{"formula": "SrNaSF", "sg": "P4/nmm", "xc": "ML-DFT-r2SCAN", "characteristic Debye temperature Θ [K]": 344}
{"formula": "orthorhombic InI (001) on orthorhombic Ba₂ZnAs₂ (010), coincidence cell 2", "xc": "ML-r2SCAN+rVV10", "dipole-induced potential shift at the interface [eV]": 1.5}
{"formula": "TeFeSc2O6", "sg": "Cm", "xc": "ML-r2SCAN+U", "spontaneous magnetization [T]": 0.00}
{"formula": "Ca₂BeSe₃", "sg": "Imm2", "xc": "ML-r2SCAN and r2SCAN+rVV10", "refr. index": 2.2}
{"formula": "Cd₆PdSe₅", "sg": "C2/m", "xc": "ML-r2SCAN+rVV10 shifted to the HSE06 gap", "long-wavelength limit of the optical refractive index n∞": 3.4}
{"formula": "Cs₂RbInO₃", "sg": "C2/m", "xc": "ML-r2SCAN+rVV10 and r2SCAN", "Fröhlich coupling constant α for electrons": 2.8}
{"formula": "BaAu₂SnTeS₃", "sg": "P1", "xc": "ML-r2SCAN+rVV10", "average phonon frequency [cm-1]": 144}
{"formula": "Ir₁₈Ru₃Pt₃RhW₃", "sg": "I4₁md", "xc": "ML-DFT-r2SCAN", "smallest intraband plasma frequency [eV]": 4.1}